ML-r2SCAN+rVV10 predicts that Rb2Hg3Te6Se6 (C2) has a predicted band gap of 1.0 eV. ML-r2SCAN predicts that orthorhombic Ir2 Sb1 Sn1 (No. 59) has a predicted band gap of 0.0 eV. ML-r2SCAN predicts that rhombohedral Ga2 Se2 Te1 (No. 160) has a predicted band gap of 1.1 eV. ML-r2SCAN+rVV10 gives Na3Sb4 (P63/m) a predicted band gap of 0.3 eV. ML-r2SCAN gives orthorhombic Al4 Pd2 Sc1 Y1 (No. 38) a predicted band gap of 0.0 eV. ML-r2SCAN predicts that rhombohedral Np16 O63 Se1 Zr8 (No. 146) has a predicted band gap of 1.0 eV. ML-r2SCAN+rVV10 predicts that Rb4Mg4BiSb3S12 (P-1) has a predicted band gap of 2.3 eV. ML-r2SCAN predicts that cubic Cr1 Nb2 Zn1 (No. 225) has a predicted band gap of 0.0 eV.